Estimates from a network trained on simulations:

With ML-DFT (r2SCAN), we obtain for Co2Te3Pd3Rh3O22 (P-31c, No. 163) a shear elastic modulus of 67 GPa.

Calculations on Mg0.79Ca0.21 metallic glass with ML-DFT (r2SCAN) (remark: a learned potential made the glass) yield a ΔE_f of 0.03 eV atom⁻¹.

With ML-DFT (r2SCAN), we obtain for Y12Ni6Si (Im-3, No. 204) a plasma frequency of 1.64 eV.

With ML-r2SCAN with HSE06's shift, we obtain for a-P0.94La0.06O2.44 (remark: a learned potential made the glass; this method failed a lab check) an estimated optical band gap (Tauc) of 7.02 eV.

With ML-DFT (r2SCAN), we obtain for Ti6GaSb2 (P-62m, No. 189) a ρ(300 K) of 60 μΩ·cm.

With ML-DFT (r2SCAN), we obtain for the HfCo4B (11-22) surface (P6/mmm, No. 191) a work function of 4.39 eV.

With ML-r2SCAN+rVV10, we obtain for amorphous Zn54As26In20 oxide (remark: a learned potential made the glass) a ΔE_f of -1.68 eV atom⁻¹.

Calculations on La2GdBr9 (P6_3/m, No. 176) with ML-r2SCAN+rVV10 yield a ΔE_f of -2.22 eV atom⁻¹.

With ML-DFT (r2SCAN), we obtain for Co0.46W0.42B0.12 metallic glass (remark: a learned potential made the glass; the modulus is about 15% above a fully relaxed glass's) an elastic modulus of 210 GPa.

With ML-DFT (r2SCAN), we obtain for BeAlRhSe4 (Imma, No. 74) a shear elastic modulus of 50 GPa.

With ML-DFT (r2SCAN), we obtain for ordered Hf1.5Zr1.5Pd4Rh2 (Cmme, No. 67) a K_0 of 188 GPa.

Calculations on NdGaSi2O7 (P2_1/c, No. 14) with ML-hybrid DFT (HSE06) (remark: 4f levels left out) yield an estimated band-gap energy of 6.42 eV.

With ML-r2SCAN+rVV10, we obtain for the tetragonal Mo5Si3 (100)/orthorhombic Hf3AlN (001) interface (remark: this method failed a lab check) a work of interfacial separation of 3.93 J/m^2.

With ML-hybrid DFT (HSE06), we obtain for a-SiSrTiOxNy (Si:Sr:Ti = 62:30:8, O:N = 60:40) (remark: a learned potential made the glass) an estimated energy gap including band tails of 3.40 eV.

Calculations on Sr3Ag3In (C2/m) with ML-DFT (r2SCAN) yield an estimated band-gap energy of 0.00 eV.

With an ML model of a dielectric-dependent hybrid+SOC, we obtain for the interface of LaInO3 with KTaO3 (substrate: BaZrO3(001)) (remark: this method failed a lab check) a band offset CBM(KTaO3) − CBM(LaInO3) of -1.16 eV.

Calculations on monolayer GaTe on HfN(100) with ML-r2SCAN+rVV10 with HSE06 band edges (remark: this method failed a lab check) yield an n-SBH of 0.39 eV.

Calculations on HfTa3As2 (P4/mmm) with ML-DFT (r2SCAN) yield a shear elastic modulus of 71 GPa.

With ML-DFT (r2SCAN), we obtain for the Li3Hg5Bi (20-21) surface (P-62m, No. 189) a surface energy of 0.38 J/m^2.

Calculations on antiperovskite Ho3AlC with ML-DFT (r2SCAN) (remark: 4f levels left out) yield an estimated band-gap energy of 0.00 eV.

Calculations on a C atom occupying an O lattice site in Sc2Si2O7 (C2/m, No. 12) (in the growth regime where the defect forms most readily) with ML-r2SCAN with HSE06 band edges (remark: further charges may be stable) yield a defect formation energy E^f for a mid-gap Fermi level of 3.92 eV.

Calculations on BaSrPtZn (R3m, No. 160) with ML-DFT (r2SCAN) yield a shear elastic modulus of 8.9 GPa.

With ML-DFT (PBEsol), we obtain for Ca3Hf2N4 (R-3m, No. 166) a shear elastic modulus of 40.4 GPa.

Calculations on Ag4As2WO10 (Pnma, No. 62) with ML-DFT (r2SCAN) yield a r2SCAN electronic dielectric constant of 4.16.

With ML-hybrid DFT (HSE06), we obtain for Mg6SiO8 (Cmcm) a ΔE_f of -2.82 eV atom⁻¹.

Calculations on Cs8PaO6 (R-3) with ML-r2SCAN+rVV10 yield an estimated band-gap energy of 0.00 eV.

Calculations on the W(Mn) alloy at 800 K with ML-DFT (r2SCAN) yield a segregation free energy at grain boundaries (ΔF_seg) of -0.63 eV.

Calculations on Ni3Te4 (Fd-3m) with ML-DFT (r2SCAN) (remark: without LO-TO splitting) yield a highest optical phonon frequency at Γ of 227 1/cm.

Calculations on a H interstitial in Ca3SiO5 (P6_3mc, No. 186) with an ML model of the study of a defect (r2SCAN, against HSE06's band edges) (remark: further charges may be stable) yield an energy of formation of the defect with the Fermi energy at the gap centre, in the growth limit that favours it of 0.83 eV.

With ML-r2SCAN+rVV10 with HSE06 band edges, we obtain for a C atom occupying a P lattice site in ordered InAs0.25P0.75 (P-43m, No. 215) (remark: further charges may be stable) an ε(-/0) − E_v of 0.03 eV.

With ML-DFT (r2SCAN), we obtain for LaSiC6 (P-1) an estimated band-gap energy of 0.00 eV.

With ML-DFT (r2SCAN), we obtain for the PtTa3 (010) surface (Cmce, No. 64) a surface energy of 2.65 J/m^2.